Output of a DFT surrogate for real and hypothetical materials

ML-DFT-r2SCAN gives the (10-11) surface plane of Zr2Te3 [R-3, rhombohedral] an adsorption energy of H by r2SCAN of -0.4 eV.
ML-r2SCAN+rVV10 gives Pb(111) on CeO2(110) (fluorite structure) (remark: this method failed a lab check) a work of separation of 0.9 J/m².
ML-r2SCAN+rVV10 gives the (110) surface of Na3MnNp2Se6 [C2/m] an ionization energy of 4.3 eV.
ML-r2SCAN+rVV10 with HSE06 band edges predicts that the C49 ZrSi2(001)/tetragonal InGaP2(112) [zincblende (110)] interface (remark: this method failed a lab check) has an electron barrier of 0.8 eV.
ML-DFT-PBEsol predicts that the (10-10) surface plane of Fe2Pd3CuAl6 [P-3m1, trigonal] has a work function of 4.6 eV.
ML-DFT-r2SCAN predicts that LiPCl4 [P213, cubic] (remark: without LO-TO splitting) has a top optical phonon of 527 cm-1.
ML-DFT-r2SCAN predicts that V3Sb3Te6SeS [Im-3m, cubic] has a bulk modulus of 58 GPa.
ML-r2SCAN+rVV10 gives melt-quenched amorphous Ti23.6Al8Sr4.7O63.8 (remark: a learned potential made the glass) a formation energy of -3.3 eV/atom.
ML-DFT-HSE06 predicts that C substituting for P (C_P) in silicon monophosphide (SiP) [Cmc21, orthorhombic] (remark: further charges may be stable) has a transition level above valence band (0/-1) of 0.6 eV.
ML-r2SCAN+rVV10 with HSE06 band edges gives P63/mmc Zr(10-11) on Cmcm InBr(010) (remark: this method failed a lab check) an electron barrier of 0.5 eV.
ML-DFT-r2SCAN gives a SbHf/amorphous ZrO2 stack (remark: a learned potential made the glass) a unrelaxed work of separation of 1.9 J/m².
an ML model of the study of adsorption in HSE06+D4 (starting from r2SCAN's structures) predicts that the (110) surface of Co2BeAl [Fm-3m] has an adsorption energy of HCOO by HSE06+D4 of -2.6 eV.